Machine-learning estimates for materials that may not exist (not calculations).

AgLaBaTe2O [No. 63] by ML-r2SCAN+rVV10 => high-frequency edge of the phonon DOS 402 cm^-1